Estimates for ideal, clean interfaces

Ia-3 Gd2O3(110) on Pm-3m Sr3BiN(110) by ML-estimated r²SCAN+rVV10 -> work of separation W_sep 1.48 J/m^2
Mg-terminated cubic perovskite-type KMgF3(001) with an In(101) overlayer by ML-estimated r²SCAN+rVV10 (remark: this method failed a lab check: a work of adhesion's change between two substrates) -> work of separation W_sep 0.31 J/m^2
cubic Al(110)/rhombohedral Ni3S2(10-11) by ML-estimated r²SCAN+rVV10 -> work of separation W_sep 1.84 J/m^2
cubic LaPt2(110)/rhombohedral SrCN2(01-12) by ML-estimated r²SCAN+rVV10 (remark: this method failed a lab check: work of separation) -> work of separation W_sep 1.1 J/m^2
rhombohedral NiS(11-20)/cubic Na(110) by ML-estimated r²SCAN+rVV10 -> work of separation W_sep 1.89 J/m^2
tetragonal Ta2Si(211)/trigonal La2O2S(01-11) by ML-estimated r²SCAN+rVV10 (remark: this method failed a lab check: work of separation) -> work of separation W_sep 1.36 J/m^2
cubic ZnSe2(100)/tetragonal CuAlS2(110) by ML-estimated r²SCAN+rVV10 -> work of separation W_sep 0.42 J/m^2
tetragonal MnPt(001)/cubic LaPd3(110) by ML-estimated r²SCAN+rVV10 -> work of separation W_sep 3.47 J/m^2
Pnnm CaBr2(010) on F-43m BP(100) by ML-estimated r²SCAN+rVV10 -> work of separation W_sep 0.35 J/m^2
P63/mmc AuSn(10-10) on P-3m1 CaMg2As2(10-11) by ML-estimated r²SCAN+rVV10 (remark: this method failed a lab check: work of separation) -> work of separation W_sep 0.86 J/m^2
cubic NiMnSb(100)/hexagonal CdSe(10-10) by ML-estimated r²SCAN+rVV10 (remark: this method failed a lab check: work of separation) -> work of separation W_sep 1.4 J/m^2
Ca(111) on CaO(110) (rock salt structure) by ML-estimated r²SCAN+rVV10 (remark: this method failed a lab check: a work of adhesion's change between two substrates) -> work of separation W_sep 1.29 J/m^2
monoclinic LiTa3O8(010)/rhombohedral GaF3(01-12) by ML-estimated r²SCAN+rVV10 -> work of separation W_sep 1.14 J/m^2
cubic BaS(100)/orthorhombic CaMnO3(010) by ML-estimated r²SCAN+rVV10 -> work of separation W_sep 1.27 J/m^2
hexagonal Ti2InN(10-10)/orthorhombic LaOS(110) by ML-estimated r²SCAN+rVV10 (remark: this method failed a lab check: work of separation) -> work of separation W_sep 1.14 J/m^2
hexagonal YB2(10-11)/GaSe(0001) [P-6m2] by ML-estimated r²SCAN+rVV10 (remark: this method failed a lab check: work of separation) -> work of separation W_sep 0.68 J/m^2
tetragonal Cu2ZnSnS4(001)/tetragonal SrO2(001) by ML-estimated r²SCAN+rVV10 -> work of separation W_sep 0.52 J/m^2
cubic Co2MnGa(100)/orthorhombic Mg2SiO4(101) by ML-estimated r²SCAN+rVV10 (remark: this method failed a lab check: work of separation) -> work of separation W_sep 1.52 J/m^2
tetragonal WSi2(110)/cubic TiIr3(110) by ML-estimated r²SCAN+rVV10 -> work of separation W_sep 5.17 J/m^2
orthorhombic NiB(010)/rhombohedral Ni3Se2(10-11) by ML-estimated r²SCAN+rVV10 -> work of separation W_sep 1.89 J/m^2
cubic PdGa(100)/cubic PrH2(111) by ML-estimated r²SCAN+rVV10 -> work of separation W_sep 1.76 J/m^2
litharge-type SnO(001) with a K(110) overlayer by ML-estimated r²SCAN+rVV10 (remark: this method failed a lab check: a work of adhesion's change between two substrates) -> work of separation W_sep 0.32 J/m^2
P21/m HfTe3(001) on Pnnm FeAs2(101) by ML-estimated r²SCAN+rVV10 (remark: this method failed a lab check: work of separation) -> work of separation W_sep 0.92 J/m^2
Pnma IrGe(001) on I-42m Cu2ZnGeS4(110) by ML-estimated r²SCAN+rVV10 (remark: this method failed a lab check: work of separation) -> work of separation W_sep 1.41 J/m^2
cubic K(110)/cubic TmTl(110) by ML-estimated r²SCAN+rVV10 -> work of separation W_sep 0.78 J/m^2
cubic LiBr(100)/tetragonal ZnAl2Se4(100) by ML-estimated r²SCAN+rVV10 -> work of separation W_sep 0.18 J/m^2
orthorhombic Ca3GeO(110)/hexagonal CdBr2(0001) [4H polytype] by ML-estimated r²SCAN+rVV10 -> work of separation W_sep 0.58 J/m^2
cubic CeO2(110)/tetragonal Cu2ZnSnSe4(100) by ML-estimated r²SCAN+rVV10 -> work of separation W_sep 0.41 J/m^2
F-43m CdTe(110) on P-3m1 HfS2(0001) by ML-estimated r²SCAN+rVV10 -> work of separation W_sep 0.2 J/m^2
Sc(0001) on B-ended ScB2(11−21) (aluminium diboride structure) by ML-estimated r²SCAN+rVV10 (remark: this method has passed no lab check, and failed one on pairs that react) -> work of separation W_sep 4.67 J/m^2
rhombohedral Bi(0001)/tetragonal Bi2O2Te(101) by ML-estimated r²SCAN+rVV10 (remark: this method failed a lab check: work of separation) -> work of separation W_sep 0.35 J/m^2
rhombohedral Pd20Te7(01-12)/cubic Al(100) by ML-estimated r²SCAN+rVV10 -> work of separation W_sep 3.25 J/m^2